Estimated by a model fitted to DFT

Q: What does ML-predicted HSE give for a substitutional zinc impurity at the magnesium site paired with a substitutional zinc impurity at the magnesium site in magnesium oxide?
A: The binding energy (positive if they attract) (Zn_Mg(-1) + Zn_Mg(0) → Zn_Mg–Zn_Mg(-1)) is 0.21 eV.

Task: estimate the ML-predicted HSE result for Si on Hf's site next to interstitial Na in HfZrO4 [Pc] (an ordered alloy).
Answer: binding energy (positive if they attract) (Si_Hf(-2) + Na_i(+1) → Si_Hf–Na_i(-1)) 1.11 eV

Q: What does estimated HSE give for an interstitial potassium atom paired with a substitutional lutetium impurity at the silicon site in α-quartz silica [P3₂21, No. 154]?
A: The binding energy (positive if they attract) (between neutral defects) is 7.01 eV.

Task: estimate the ML-predicted HSE result for a substitutional strontium impurity at the hafnium site paired with a substitutional boron impurity at the hafnium site in monoclinic hafnium oxide.
Answer: binding energy (positive if they attract) (B_Hf(-1) + Sr_Hf(-2) → B_Hf–Sr_Hf(-3)) 0.58 eV

Q: What does surrogate HSE give for a substitutional zirconium impurity at the cadmium site paired with a substitutional fluorine impurity at the tellurium site in cadmium telluride?
A: The binding energy (positive if they attract) (F_Te(+1) + Zr_Cd(+2) → F_Te–Zr_Cd(+3)) is -0.29 eV.

Q: What does ML-HSE give for C on O's site next to Sc on Ce's site in ceria (CeO2) [Fm-3m]?
A: The binding energy (positive if they attract) (C_O(0) + Sc_Ce(-1) → C_O–Sc_Ce(-1)) is 0.77 eV.

Task: estimate the ML-HSE result for an interstitial nickel atom paired with a substitutional gallium impurity at the beryllium site in wurtzite beryllium oxide.
Answer: binding energy (positive if they attract) (Fermi level at the valence band's top) -1.81 eV

Q: What does ML-HSE give for an interstitial manganese atom paired with a vacant silicon site in zinc blende Si₀.₅Ge₀.₅ [F-43m, No. 216] (long-range-ordered alloy)?
A: The binding energy (positive if they attract) (v_Si(-1) + Mn_i(0) → v_Si–Mn_i(-1)) is 2.45 eV.

Task: estimate the ML-HSE result for a substitutional niobium impurity at the molybdenum site paired with a substitutional fluorine impurity at the sulfur site in molybdenite (molybdenum disulfide) [P6₃/mmc, No. 194].
Answer: binding energy (positive if they attract) (F_S(0) + Nb_Mo(-1) → F_S–Nb_Mo(-1)) 0.27 eV

Task: estimate the ML-HSE result for Nb on Zr's site next to P on O's site in monoclinic ZrO2 [P21/c].
Answer: binding energy (positive if they attract) (Nb_Zr(+1) + P_O(+5) → Nb_Zr–P_O(+6)) -0.46 eV

Task: estimate the ML-predicted HSE result for Nb on In's site next to Si on In's site in bixbyite In2O3 [Ia-3].
Answer: binding energy (positive if they attract) (Nb_In(+2) + Si_In(+1) → Nb_In–Si_In(+3)) -0.08 eV

Q: What does ML-estimated HSE give for C on N's site next to interstitial F in wurtzite GaN [P63mc]?
A: The binding energy (positive if they attract) (Fermi level at the valence band's top) is 3.24 eV.

Q: What does estimated HSE give for a substitutional lanthanum impurity at the gallium site paired with a substitutional boron impurity at the gallium site in beta-gallium oxide?
A: The binding energy (positive if they attract) (B_Ga(+1) + La_Ga(+1) → B_Ga–La_Ga(+2)) is 0.63 eV.

Task: estimate the ML-predicted HSE result for a vacant indium site paired with a substitutional germanium impurity at the indium site in indium phosphide.
Answer: binding energy (positive if they attract) (Fermi level at the valence band's top) 0.08 eV

Q: What does surrogate HSE give for an interstitial vanadium atom paired with a substitutional cadmium impurity at the aluminum site in aluminum nitride?
A: The binding energy (positive if they attract) (between neutral defects) is 4.31 eV.

Q: What does ML-predicted HSE give for a substitutional titanium impurity at the aluminum site paired with a substitutional tin impurity at the aluminum site in alpha-alumina?
A: The binding energy (positive if they attract) (Sn_Al(0) + Ti_Al(0) → Sn_Al–Ti_Al(0)) is 0.56 eV.

Q: What does ML-HSE give for an interstitial nitrogen atom paired with a substitutional chlorine impurity at the carbon site in 4H-silicon carbide?
A: The binding energy (positive if they attract) (Cl_C(+1) + N_i(-1) → Cl_C–N_i(0)) is 1.77 eV.

Task: estimate the ML-predicted HSE result for a substitutional molybdenum impurity at the tungsten site paired with a substitutional gallium impurity at the tungsten site in 2H-tungsten disulfide [P6₃/mmc, No. 194].
Answer: binding energy (positive if they attract) (between neutral defects) -0.07 eV

Task: estimate the surrogate HSE result for an interstitial manganese atom paired with a vacant nitrogen site in c-boron nitride.
Answer: binding energy (positive if they attract) (v_N(+1) + Mn_i(+2) → v_N–Mn_i(+3)) 0.45 eV

Task: estimate the ML-predicted HSE result for an interstitial beryllium atom paired with a substitutional tin impurity at the zinc site in zinc oxide.
Answer: binding energy (positive if they attract) (Fermi level at the valence band's top) -1.81 eV

Q: What does surrogate HSE give for an interstitial lithium atom paired with a substitutional sulfur dopant in silicon?
A: The binding energy (positive if they attract) (S_Si(+1) + Li_i(+1) → S_Si–Li_i(+2)) is -0.16 eV.

Task: estimate the surrogate HSE result for a substitutional strontium dopant paired with a substitutional silicon dopant in diamond (carbon).
Answer: binding energy (positive if they attract) (Si_C(0) + Sr_C(0) → Si_C–Sr_C(0)) 1.9 eV

Task: estimate the ML-HSE result for a substitutional nitrogen impurity at the oxygen site paired with a substitutional potassium impurity at the hafnium site in hafnon (hafnium silicate).
Answer: binding energy (positive if they attract) (K_Hf(-1) + N_O(+2) → K_Hf–N_O(+1)) 4.02 eV

Q: What does ML-predicted HSE give for an interstitial nickel atom paired with an interstitial cobalt atom in gallium arsenide?
A: The binding energy (positive if they attract) (Fermi level at the valence band's top) is -0.14 eV.

Q: What does estimated HSE give for a substitutional tin impurity at the zinc site paired with a substitutional lithium impurity at the indium site in IGZO [P2/m, No. 10] (long-range-ordered alloy)?
A: The binding energy (positive if they attract) (Li_In(-1) + Sn_Zn(+2) → Li_In–Sn_Zn(+1)) is 0.84 eV.

Task: estimate the ML-predicted HSE result for an interstitial iron atom paired with a substitutional calcium impurity at the lanthanum site in rhombohedral lanthanum aluminate [R-3c, No. 167].
Answer: binding energy (positive if they attract) (Ca_La(-1) + Fe_i(+1) → Ca_La–Fe_i(0)) 0.46 eV

Task: estimate the ML-estimated HSE result for an interstitial chromium atom paired with a substitutional tellurium impurity at the oxygen site in disilicon dinitride oxide [Cmc2₁, No. 36].
Answer: binding energy (positive if they attract) (Te_O(0) + Cr_i(0) → Te_O–Cr_i(0)) 0.86 eV

Task: estimate the estimated HSE result for Hf on W's site next to Ta on W's site in 2H-WSe2 [P63/mmc].
Answer: binding energy (positive if they attract) (Fermi level at the valence band's top) 0.13 eV

Q: What does ML-estimated HSE give for an interstitial beryllium atom paired with a substitutional silicon dopant in germanium?
A: The binding energy (positive if they attract) (Si_Ge(0) + Be_i(+2) → Si_Ge–Be_i(+2)) is -0.03 eV.

Task: estimate the ML-predicted HSE result for a substitutional scandium impurity at the strontium site paired with a substitutional carbon impurity at the titanium site in tetragonal strontium titanate.
Answer: binding energy (positive if they attract) (C_Ti(+1) + Sc_Sr(+1) + h⁺ → C_Ti–Sc_Sr(+3)) 0.26 eV

Task: estimate the estimated HSE result for a substitutional phosphorus impurity at the indium site paired with a substitutional magnesium impurity at the gallium site in CuAu-type In₀.₅Ga₀.₅As (long-range-ordered alloy).
Answer: binding energy (positive if they attract) (Mg_Ga(-1) + P_In(+2) → Mg_Ga–P_In(+1)) 0.71 eV

Task: estimate the surrogate HSE result for an oxygen interstitial paired with an interstitial chlorine atom in α-tin monoxide [P4/nmm, No. 129].
Answer: binding energy (positive if they attract) (Cl_i(-1) + O_i(0) → Cl_i–O_i(-1)) 0.69 eV